ML estimates for possibly hypothetical materials

We ran ML-DFT (r2SCAN) on MgGa<sub>2</sub>SiP<sub>4</sub> (I-42m) and found that its formation energy is -0.50 eV/atom.